In place of calculations or measurements, all entries below give a machine-learned model's estimate of what the named method would yield. Some random noise has been added.

The predicted energy of segregation (dopant at the optimal interface site minus dopant in the semiconductor) for the TaS2 (relaxed from COD 9007815)/Si (001) heterointerface hosting a single phosphorus atom replacing Si (remark: an idealized interface), using ML-r2SCAN, is about -0.6 eV.
Estimated complex binding energy (neutral pair from neutral constituents, positive = bound) for the Te_O-Sᵢ associate in InGaZnO₄ (P2/m, monoclinic, ordered alloy structure) (ML-HSE06): about -0.1 eV.
In this work, the pairing energy (> 0 is attractive) for neutral pair from neutral constituents for Be on Si's site next to O on Si's site in diamond cubic Si (Fd-3m) at the ML-HSE06 level is 1.88 eV.
The ML-r²SCAN+rVV10 prediction for the relaxed separation energy per unit area of Co (0001) in contact with monoclinic tungsten trioxide-type WO3 (001) across an interface containing an amount of aluminum equivalent to 0.38 ML (remark: this method failed a lab check: a work of adhesion's change between two substrates) is about 1.7 J/m2.
Density functional theory with ML-r²SCAN+rVV10 puts the work of separation after relaxation for a film of Bi (0001) on MgB-terminated aluminium diboride-type MgB2 (10-14) with 5.8 atoms of fluorine per square nanometre at the interface (remark: this method has passed no lab check, and failed one on pairs that react) at 0.3 J/m2.
In the case of Cr (110) on fluorite-type CaF2 (111) with 7.9 carbon atoms per square nanometre trapped beneath the film (remark: not checked against measurements), the relaxed work of separation (impurity left on the energetically preferred surface) from ML-r2SCAN is 0.4 J/m2.
As for interstitial carbon where NbB (relaxed from COD 1511254) meets Si (001) (remark: an idealized interface), the interfacial segregation energy with ML-r2SCAN comes out at -2.4 eV.
In this work, the binding energy (> 0 is attractive) for neutral pair from neutral constituents for an Au–vacancy defect pair (AuGa–VSb) in gallium antimonide-I at the ML-HSE06 level is 1.2 eV.
The ML-HSE06 number for the E_bind for neutral pair from neutral constituents (isolated defects minus complex) of a Be atom occupying a Ge lattice site neighboring F at an interstitial site (Be_Ge–Fᵢ) in zinc-blende SiGe (alloy in an ordered configuration) is 1.93 eV.
If ML-r2SCAN is used for interstitial silver at the plane of contact between amorphous Zr0.9Al0.1O1.95 and Si (001) (remark: an idealized interface; a learned potential made the glass), the resulting interface segregation energy is about -1.2 eV.
Next is Na on Ge's site next to interstitial Nb in zinc-blende SiGe (F-43m, an ordered alloy), where ML-HSE06 puts the pair binding energy (neutral pair from neutral constituents, positive = bound) at 3.09 eV.
Using ML-r²SCAN+rVV10, we find that the film-substrate work of separation (including relaxation, with the impurity remaining on the surface where it is more stable) for Hf-terminated aluminium diboride-type HfB2 (0001) covered first with an amount of sulfur equivalent to 0.62 ML and then with In (101) (remark: this method has passed no lab check, and failed one on pairs that react) is about 1.1 J/m2.
